# Predictions of a model fitted to DFT for known or invented materials (not simulated directly)

With ML-r²SCAN, we obtain for Mo/AlN(0001) an interfacial energy σ of 2.9 J/m².